Machine-learning estimates, not calculations

- HfTe5(010) (Cmcm) grown on Sn(101) (I41/amd): surrogate r2SCAN+rVV10 work per unit area to separate the interface into two free surfaces 0.35 J m⁻²